{"formula": "cuprite (Cu2O)", "case": "interstitial H (H_i), in the growth that favours it most", "xc": "ML-r2SCAN with HSE06 band edges", "remark": "further charges may be stable", "ΔE_f(q = 0) with the Fermi energy at the VBM [eV]": 1.73}
{"formula": "ScAsS3", "sg": "Pnma", "case": "Se on As's site, in the growth that favours it most", "xc": "ML-r2SCAN+rVV10 with HSE06 band edges", "remark": "further charges may be stable", "ΔE_f(q = 0) with the Fermi energy at the VBM [eV]": 0.95}
{"formula": "B2HgSiSe2S2", "sg": "Fmm2", "case": "C on S's site, in the growth that favours it most", "xc": "ML-r2SCAN with HSE06 band edges", "remark": "further charges may be stable", "ΔE_f(q = 0) with the Fermi energy at the VBM [eV]": 3.47}
{"formula": "As4Si2Sr3", "sg": "C2/c", "case": "substitutional C impurity at the As site (CAs), in the growth that favours it most", "xc": "ML-r2SCAN+rVV10 with HSE06 band edges", "remark": "further charges may be stable", "ΔE_f(q = 0) with the Fermi energy at the VBM [eV]": 2.79}
{"formula": "Ca2Se4Si", "sg": "P2_1/m", "case": "Se self-interstitial (Se_i), in the growth that favours it most", "xc": "ML-r2SCAN+rVV10 with HSE06 band edges", "remark": "further charges may be stable", "ΔE_f(q = 0) with the Fermi energy at the VBM [eV]": 1.02}
{"formula": "MgO4Sc2", "sg": "Fd-3m", "case": "substitutional F impurity at the O site (FO), in the growth that favours it most", "xc": "ML-r2SCAN with HSE06 band edges", "remark": "further charges may be stable", "ΔE_f(q = 0) with the Fermi energy at the VBM [eV]": 1.25}
{"formula": "Ac3GaO6", "sg": "Cmc2_1", "case": "Ac self-interstitial (Ac_i), in the growth that favours it most", "xc": "ML-r2SCAN with HSE06 band edges", "remark": "further charges may be stable", "ΔE_f(q = 0) with the Fermi energy at the VBM [eV]": 6.57}
{"formula": "AsO4Sc", "sg": "I4_1/amd", "case": "substitutional N impurity at the O site (NO), in the growth that favours it most", "xc": "ML-r2SCAN with HSE06 band edges", "remark": "further charges may be stable", "ΔE_f(q = 0) with the Fermi energy at the VBM [eV]": 3.83}
{"formula": "GeSe2", "sg": "P2_1/c", "case": "substitutional Br impurity at the Se site (BrSe), in the growth that favours it most", "xc": "ML-r2SCAN+rVV10 with HSE06 band edges", "remark": "further charges may be stable", "ΔE_f(q = 0) with the Fermi energy at the VBM [eV]": 1.24}
{"formula": "Rb2Pd3S4", "sg": "Fddd", "case": "As on S's site, in the growth that favours it most", "xc": "ML-r2SCAN+rVV10 with HSE06 band edges", "remark": "further charges may be stable", "ΔE_f(q = 0) with the Fermi energy at the VBM [eV]": 1.07}
{"formula": "MoSe4W", "sg": "Cmm2", "case": "substitutional Ti impurity at the W site (TiW), in the growth that favours it most", "xc": "ML-r2SCAN+rVV10 with HSE06 band edges", "remark": "further charges may be stable", "ΔE_f(q = 0) with the Fermi energy at the VBM [eV]": 0.70}
{"formula": "ScNiSb", "sg": "F-43m", "case": "S on Sb's site, in the growth that favours it most", "xc": "ML-r2SCAN with HSE06 band edges", "remark": "further charges may be stable", "ΔE_f(q = 0) with the Fermi energy at the VBM [eV]": 2.21}
{"formula": "BaGe2O5", "sg": "Cmce", "case": "Fe on Ge's site, in the growth that favours it most", "xc": "ML-r2SCAN with HSE06 band edges", "remark": "further charges may be stable", "ΔE_f(q = 0) with the Fermi energy at the VBM [eV]": 0.90}
{"formula": "Ba4BeS5", "sg": "I-4", "case": "interstitial Ba, in the growth that favours it most", "xc": "ML-r2SCAN with HSE06 band edges", "remark": "further charges may be stable", "ΔE_f(q = 0) with the Fermi energy at the VBM [eV]": 4.42}
{"formula": "N3Sr3V", "sg": "Cmcm", "case": "substitutional O impurity at the N site (O_N), in the growth that favours it most", "xc": "ML-r2SCAN with HSE06 band edges", "remark": "further charges may be stable", "ΔE_f(q = 0) with the Fermi energy at the VBM [eV]": 0.78}
{"formula": "CoHgS6SeZn5", "sg": "R3m", "case": "substitutional O impurity at the S site (OS), in the growth that favours it most", "xc": "ML-r2SCAN+rVV10 with HSE06 band edges", "remark": "further charges may be stable", "ΔE_f(q = 0) with the Fermi energy at the VBM [eV]": 0.75}
{"formula": "Zn2SnSiP4", "sg": "I-4", "case": "Sb on Sn's site, in the growth that favours it most", "xc": "ML-r2SCAN with HSE06 band edges", "remark": "further charges may be stable", "ΔE_f(q = 0) with the Fermi energy at the VBM [eV]": 1.51}
{"formula": "HgMnS4Zn2", "sg": "I-42m", "case": "antisite Zn on the Mn sublattice (ZnMn), in the growth that favours it most", "xc": "ML-r2SCAN+rVV10 with HSE06 band edges", "remark": "further charges may be stable", "ΔE_f(q = 0) with the Fermi energy at the VBM [eV]": 0.02}
{"formula": "Mg2CdP2", "sg": "I-42d", "case": "Cd on P's site, in the growth that favours it most", "xc": "ML-r2SCAN+rVV10 with HSE06 band edges", "remark": "further charges may be stable", "ΔE_f(q = 0) with the Fermi energy at the VBM [eV]": 2.79}
{"formula": "AsGa3Se3", "sg": "Pmm2", "case": "substitutional Ba impurity at the Se site (BaSe), in the growth that favours it most", "xc": "ML-r2SCAN+rVV10 with HSE06 band edges", "remark": "further charges may be stable", "ΔE_f(q = 0) with the Fermi energy at the VBM [eV]": 3.00}
{"formula": "Sc2S3", "sg": "Ia-3", "case": "interstitial S, in the growth that favours it most", "xc": "ML-r2SCAN with HSE06 band edges", "remark": "further charges may be stable", "ΔE_f(q = 0) with the Fermi energy at the VBM [eV]": 1.21}
{"formula": "CaMgSi2O6", "sg": "C2/c", "case": "Ca on Mg's site, in the growth that favours it most", "xc": "ML-r2SCAN with HSE06 band edges", "remark": "further charges may be stable", "ΔE_f(q = 0) with the Fermi energy at the VBM [eV]": 0.59}
{"formula": "CaAl2O(BO3)2", "sg": "R-3c", "case": "Si on B's site, in the growth that favours it most", "xc": "ML-r2SCAN with HSE06 band edges", "remark": "further charges may be stable", "ΔE_f(q = 0) with the Fermi energy at the VBM [eV]": 2.20}
{"formula": "LuO4V", "sg": "I4_1/amd", "case": "substitutional F impurity at the O site (F_O), in the growth that favours it most", "xc": "ML-r2SCAN with HSE06 band edges", "remark": "further charges may be stable", "ΔE_f(q = 0) with the Fermi energy at the VBM [eV]": 1.14}